Estimates for ideal, clean interfaces

Q: What does surrogate r2SCAN+rVV10 give for PdF4(100) with a NdRhO3(011) overlayer?
A: The ideal work of separation is 3.4 J m-2.